# Approximate values from a learned model (not calculations)

Task: estimate the ML-r²SCAN+rVV10 result for amorphous Se0.54Hf0.32Te0.14 (remark: a learned potential made the glass).
Answer: material density 7.8 g/cm³

Task: estimate the ML-r²SCAN+rVV10 with HSE06 band edges result for the Cr_In defect in ordered InAs0.75P0.25 (P-43m, #215) (remark: further charges may be stable).
Answer: (0/-1) thermodynamic transition level above the valence band edge 0.6 eV

Q: What does ML-r2SCAN meta-GGA give for Ba6RhN2I3 (C2/m, #12)?
A: The r2SCAN-calculated ε_inf is 6.6.

Task: estimate the ML-r²SCAN with HSE06 band edges result for GaN(000-1) covered by Nb3Rh (remark: this method failed a lab check).
Answer: φBn 0.9 eV

Q: What does ML-r²SCAN+rVV10 give for amorphous Al64Fe20Si16 oxynitride with 50% N (remark: a learned potential made the glass)?
A: The material density is 3.5 g/cm³.

Q: What does ML-RPBE give for a (023)-oriented surface of V2Sn (P-1, #2)?
A: The ΔE_H (RPBE) is -0.9 eV.

Q: What does ML-r²SCAN and PBEsol+U give for La2YCrS6 (P2_1/c, #14)?
A: The optical permittivity ε_opt is 9.

Q: What does ML-r²SCAN+rVV10 give for cubic BaSnO3(100) with a monoclinic HfSe3(10-1) overlayer (remark: this method failed a lab check)?
A: The work of separation (WoS) is 0.8 J m-2.

Task: estimate the ML-r2SCAN meta-GGA result for Sr3Pd3Ge2 (Cmcm, #63).
Answer: predicted band gap 0.0 eV

Task: estimate the ML-r²SCAN+rVV10 result for Mn4EuCl10 (I4/mmm, #139).
Answer: electron effective mass m* 2.2 mₑ

Q: What does ML-r²SCAN with HSE06 band edges give for Y5Sn3 on ZnS(001) (remark: this method failed a lab check)?
A: The φBn is 0.8 eV.

Task: estimate the ML-HSE06 hybrid DFT result for amorphous Te26Sb20Se54 (remark: a learned potential made the glass).
Answer: predicted energy gap excluding band tails 1.4 eV